ML estimates for possibly hypothetical materials (not calculations).

Cr2O6Te (P321, no. 150) by ML-DFT-r2SCAN → effective hole mass 8.3 m0
Na4Ti3SiB4Se12O4 (P63) by ML-DFT-r2SCAN → effective hole mass 1.37 m0
Al4O5 (C2/c, no. 15) by ML-r2SCAN+U → effective hole mass 1.26 m0
CoO13P2Ti3V (P-1, no. 2) by ML-r2SCAN+U → effective hole mass 18.8 m0